Crystal; Functional; Remark; Effective work function [eV]
Tl3Pt/a-SiO2 gate stack; ML-DFT (r2SCAN); "a learned potential made the glass; this method failed a lab check"; 3.7
Nb3Co/a-HfSiO4 gate stack; ML-DFT (r2SCAN); "a learned potential made the glass; this method failed a lab check"; 4.1